Surrogate-model predictions

* baddeleyite-type hafnium oxide, Cd–S defect pair (Cd_Hf–S_O): ML-estimated HSE association energy for Fermi level at the host's own trapped hole's level (positive if bound) 1.76 eV